Machine-learning estimates, not calculations

monoclinic HfO2, nearest-neighbor pair of a silicon atom occupying a hafnium site and substitutional scandium on the hafnium sublattice / surrogate HSE06 (remark: shallow levels aren't counted) / E_C − ε(0/-1): 4.71 eV
4H-SiC, indium substituting for silicon paired with an iron interstitial / ML-estimated HSE06 (remark: shallow levels aren't counted) / E_C − ε(+1/0): 2.18 eV